Q: What does ML-r²SCAN+rVV10 give for Sr18CuSb4Se12S in C2?
A: The estimated band gap E_g is 0.29 eV.

Task: estimate the ML-r2SCAN meta-GGA result for a-Ta0.57Ti0.3Bi0.13O2.22 (remark: a learned potential made the glass).
Answer: ε(0) 23.2

Task: estimate the ML-DD-RSH-CAM result for a Hf interstitial in triclinic ordered Hf0.875Ti0.125O2 in P-1 (remark: further charges may be stable).
Answer: ε(+/0) − E_v 4.96 eV

Q: What does ML-r2SCAN meta-GGA give for SrNiZnGe2 in I-4m2?
A: The ω_p is 4.82 eV.

Q: What does ML-HSE06 hybrid DFT give for rhombohedral Fr3Mn2O8 in R-3m?
A: The estimated band gap E_g is 0.07 eV.

Task: estimate the ML-r2SCAN meta-GGA result for a largely disordered NiZr gate on amorphous HfSiO4 (remark: a learned potential made the glass; this method failed a lab check).
Answer: effective workfunction Φ_eff 3.91 eV

Q: What does ML-HSE06 hybrid DFT give for triclinic TbMoO4Cl in P-1?
A: The clamped-ion dielectric permittivity ε(∞) is 3.38.

Task: estimate the ML-HSE06 hybrid DFT result for a substitutional Ba impurity at the Sr site in monoclinic Sr4Cu2O7 in P2_1/c (remark: further charges may be stable).
Answer: ε(+/0) − E_v 0.31 eV

Q: What does ML-r²SCAN0 give for monoclinic Ba4ZrAs4 in P2_1/c?
A: The formation energy from the elements is -1.39 eV/atom.

Q: What does ML-r²SCAN+rVV10 give for TiO2(101) [I4_1/amd] on top of cubic SrF2(111) (remark: this method failed a lab check)?
A: The ideal work of separation (W_sep) is 0.78 J/m².

Task: estimate the ML-HSE06 hybrid DFT result for a substitutional Mg impurity at the Sr site in tetragonal SrClF in P4/nmm (remark: further charges may be stable).
Answer: ε(+/0) − E_v 1.12 eV

Task: estimate the ML-r²SCAN+rVV10 result for a-B72Zr28 (2.350 g/cc) (remark: a learned potential made the glass).
Answer: formation energy -0.35 eV/atom

Q: What does ML-HSE06 hybrid DFT give for a substitutional F impurity at the O site in orthorhombic AgAlO2 in Pna2_1 (remark: further charges may be stable)?
A: The ε(+/0) − E_v is 2.36 eV.

Q: What does ML-r²SCAN+rVV10 give for tetragonal PrSF(001) on top of tetragonal CuInS2(101) (remark: this method failed a lab check)?
A: The ideal work of separation (W_sep) is 0.53 J/m².

Q: What does ML-r2SCAN meta-GGA give for triclinic MgAlBO4 in P1?
A: The estimated band gap E_g is 5.66 eV.

Task: estimate the ML-r2SCAN meta-GGA result for a Ti3Cd gate on amorphous HfSiO4 (remark: a learned potential made the glass; this method failed a lab check).
Answer: effective workfunction Φ_eff 3.91 eV

Q: What does an ML model of a learned potential give for a-Si0.48Sr0.42Ti0.1O1.58?
A: The dens. is 3.46 g/cc.

Q: What does an ML model of the study of adsorption in HSE06+D4 (starting from r²SCAN+rVV10's structures) give for the (0001) surface of Sc4Hf3TiN8 in R-3m?
A: The CO adsorption energy (HSE06+D4) is -2.20 eV.

Q: What does ML-HSE06 + SOC give for the interface of In0.125Ga0.875As with In0.5Ga0.5As, pseudomorphic on InP(001) (remark: this method failed a lab check)?
A: The conduction band offset (In0.5Ga0.5As relative to In0.125Ga0.875As) is -0.10 eV.

Task: estimate the ML-r2SCAN meta-GGA result for the Cu–Pd antisite pair in rhombohedral Sc3PdCu8 in R-3m (charge: 0).
Answer: formation energy of a pair of neighbouring anti-site defects 0.00 eV

Q: What does ML-HSE06 hybrid DFT give for a Si vacancy defect in orthorhombic Ba2Si in Pnma (remark: further charges may be stable)?
A: The ε(+/0) − E_v is 0.34 eV.

Q: What does an ML model of a dielectric-dependent hybrid + SOC give for the interface of PbSnO3 with BaZrO3, pseudomorphic on PrScO3(001) (remark: this method failed a lab check)?
A: The valence band offset (PbSnO3 relative to BaZrO3) is 0.85 eV.

Q: What does ML-HSE06 + SOC give for the interface of In0.375Ga0.625As with In0.125Ga0.875As, pseudomorphic on AlAs0.3125P0.6875(001) (remark: this method failed a lab check)?
A: The valence band offset (In0.375Ga0.625As relative to In0.125Ga0.875As) is 0.10 eV.

Q: What does ML-r²SCAN+rVV10 give for 2L-NiCl2O8 (remark: this method failed a lab check)?
A: The work of adhesion (W_ad) is 0.186 J/m².

Q: What does ML-r²SCAN+rVV10 give for orthorhombic BaCaBi3 in Imm2?
A: The incompressibility is 34.5 GPa.

Task: estimate the ML-RPBE result for the (131) face of monoclinic K3NaGa2O8 in C2/c.
Answer: ΔE_H (RPBE) -0.71 eV

Q: What does ML-r²SCAN+rVV10 give for orthorhombic EuICl in Pnma?
A: The shear modulus is 18.5 GPa.

Q: What does ML-HSE06 hybrid DFT give for Ba2AsI in R-3m?
A: The estimated band gap E_g is 1.80 eV.

Task: estimate the ML-r²SCAN with HSE06 band edges result for a substitutional Tb impurity at the Sr site in tetragonal SrNiC in I4/mmm (remark: further charges may be stable; 4f levels left out).
Answer: ε(0/-) − E_v 1.02 eV

Task: estimate the ML-r2SCAN meta-GGA result for monoclinic KNdSiP4O13 in C2/c.
Answer: electron effective mass m* 0.99 m0

Q: What does ML-r²SCAN with HSE06 band edges give for an Au3Cu/Ge(110) Schottky junction (remark: this method failed a lab check)?
A: The n-SBH is 0.64 eV.

Task: estimate the ML-r²SCAN+rVV10 result for fcc Pt(111) on top of rock-salt ThP(100) (remark: this method failed a lab check).
Answer: ideal work of separation (W_sep) 3.64 J/m²